Machine-learning estimates for materials that may not exist.

compound  space group  case  method  remark  result
indium arsenide/ZnSSe (37.5% Se) heterojunction on a (110) Ge substrate  -  -  ML-HSE06 with spin–orbit coupling  this method failed a lab check  valence band step from ZnS0.625Se0.375 to InAs 1.56 eV
NaCl-type lanthanum bismuthide (100) grown on hexagonal chromium aluminum carbide (0001)  -  -  ML-r2SCAN+rVV10  this method failed a lab check  ideal work of separation 2.48 J m-2
tetragonal DyTi2Ga4(103) surface  I4/mmm  -  ML-r2SCAN  -  work function Φ 3.87 eV
Cs2SnBiSbTe7  P21/m  -  ML-r2SCAN+rVV10, averaged at 300 K  -  direction-averaged hole mass 0.75 m_0
Tl5Zn4Ag5O8  Pmmm  -  ML-r2SCAN  -  E_form -0.78 eV per atom
tetragonal TbFe4Ge2(110) surface  P4_2/mnm  -  ML-r2SCAN  -  surface energy 1.66 J m-2
tetragonal Sc15Ag2Te3IrRu9  P4/mmm  -  ML-r2SCAN  -  rigidity modulus 55 GPa
tetragonal MnPd5Ir6  P4/mmm  -  ML-r2SCAN  -  estimated energy gap 0.00 eV
film of NiBi2 on InGaAs2(110)  -  -  ML-r2SCAN with HSE06 band edges  this method failed a lab check  electron injection barrier 0.02 eV
cubic ScAl3  Pm-3m  -  ML-r2SCAN  without LO-TO splitting  maximum zone-center phonon frequency (no LO-TO splitting) 333 1/cm
tetragonal Sr3SnS5  P4/ncc  -  ML-r2SCAN  -  B_0 37.9 GPa
amorphous SiO2/HfO2 with an oxide layer of 75% Gd and 25% Mg  -  -  ML-r2SCAN  a learned potential made the glass; this method failed a lab check; the HfO2 is largely crystalline  threshold voltage shift -0.439 V
monolayer PtSe2 on CoSi2(111)  -  -  ML-r2SCAN+rVV10  -  unrelaxed work of adhesion 0.71 J m-2
KGd2NbO6  C2/m  -  ML-r2SCAN  -  electron effective mass m* 4.1 m_0
non-crystalline 68ZrO2-18GeO2-14HfO2 (mol%)  -  -  ML-r2SCAN with HSE06's shift  a learned potential made the glass; this method failed a lab check  estimated Tauc-plot optical bandgap 5.16 eV
hexagonal Ti2SnC  P6_3/mmc  -  ML-HSE06  -  estimated energy gap 0.00 eV
ML bismuth telluride/tungsten(110) interface  -  -  ML-r2SCAN+rVV10  -  unrelaxed work of adhesion 3.25 J m-2
V4Mn2C5  R-3m  -  ML-r2SCAN  -  B_0 241 GPa
Mg2CuSi2  P-4m2  -  ML-r2SCAN  -  B_0 78 GPa
amorphous N oxynitride with 44% N  -  -  ML-r2SCAN+rVV10  a learned potential made the glass  formation energy per atom -0.73 eV per atom
tetragonal CdOCl  P4_2/m  -  ML-r2SCAN+U  without LO-TO splitting  maximum zone-center phonon frequency (no LO-TO splitting) 945 1/cm
monoclinic LiCaY2AlPo6  P2/m  at 300 K  ML-r2SCAN+rVV10  -  isotopically pure lattice thermal conductivity 1.18 W/mK
amorphous Co58B30Si12  -  -  ML-r2SCAN  a learned potential made the glass  mass density 7.41 g cm⁻³
tetragonal FeB2O4  I-4  -  ML-r2SCAN+U  without LO-TO splitting  maximum zone-center phonon frequency (no LO-TO splitting) 1043 1/cm
trigonal CsNiPaTe3  P3  -  ML-r2SCAN+rVV10  -  rigidity modulus 13.9 GPa
orthorhombic La19Al7Bi7P  Cmce  -  ML-r2SCAN+rVV10  -  E_form -0.85 eV per atom
body-centered cubic niobium(110)/orthorhombic indium monosulfide (010) interface  -  -  ML-r2SCAN+rVV10 with HSE06 band edges  this method failed a lab check  electron injection barrier 0.69 eV
P4/nmm Bi2OS2(001) on R-3 BaSnF6(10-10)  -  -  ML-r2SCAN+rVV10  this method failed a lab check  ideal work of separation 0.28 J m-2
rhombohedral Ag2Cu2SO6(01-12) surface  R3c  from the bulk band edges  ML-HSE06  -  IP 6.87 eV
Sr2Zr6Si2Sn3Pd2  Pnma  -  ML-r2SCAN  -  B_0 85 GPa
monoclinic Sb2S3  P2_1/c  Sb_S–S_Sb double antisite, charge: 0  ML-r2SCAN+rVV10  -  ΔE for site exchange of a nearby atom pair 2.18 eV
ML platinum diselenide/ruthenium(0001) interface  -  -  ML-r2SCAN+rVV10 with HSE06 band edges  this method failed a lab check  electron injection barrier 1.13 eV